README: all listed values are machine-learned estimates of what the stated method would give and should not be cited as calculations or measurements. Some random noise has been added.

ML-estimated DFT (r2SCAN) puts the relaxed work of separation (cost per unit area of detaching the film, with the impurity on the more favourable face) for the La(001)/GaN(11-20) interface with 2.6 atoms/nm² of N (remark: not checked against measurements) at 2.23 J m⁻².
Note on the As(Si)-Ti(i) associate in zirconium silicate (I41/amd): binding energy (positive if they attract) (between neutral defects) with ML-estimated hybrid DFT (HSE06) is about 1.5 eV.
Result for a layer of RuAl(110) on a substrate of NbB(111) with O impurities at 6.5e14 cm⁻² sandwiched between them (remark: this method has passed no lab check, and failed one on pairs that react), ML-estimated r2SCAN+rVV10 level, work of adhesion (energy per area to part the interface into relaxed surfaces, leaving the impurity where the energy is lower): about 2.6 J m⁻².
What does ML-estimated hybrid DFT (HSE06) give for the binding energy Eb (positive if bound) for neutral pair from neutral constituents of the Sb(Si)-Co(Ge) complex in zinc-blende Si0.5Ge0.5 (chemically ordered alloy)? about 1.7 eV.
In the ML-estimated DFT (r2SCAN) description of the Y(0001)/YF3(010) junction incorporating 9.9 atoms of Cl per square nanometre (remark: not checked against measurements), the relaxed separation work (lower of the values for leaving the impurity on the film or on the substrate) is 0.09 J m⁻².
